| crystal | theory | valence offset (film less substrate) [eV] |
|---|---|---|
| trigonal germanium dioxide (101̄1)/barium stannate (100) interface | ML-r2SCAN+rVV10 with HSE06 band edges | -1.5 |